## K₆Si₂O₇ (P2₁/c), Ge_Si defect, growth conditions most conducive to defect formation
ML-r2SCAN with HSE06 band edges results
remark: further charges may be stable
E_f(q = 0, EF = E_VBM): -0.09 eV